ML estimates (not calculations).

crystal & space group & functional & result \\
\hline
LaMgAl7O13 & Cm & ML-r2SCAN meta-GGA & elastic constant (C12) 118 GPa \\
HgKH₃ & Pm3̄m, No. 221 & ML-r2SCAN meta-GGA & estimated least direct gap slope with log volume -0.71 eV \\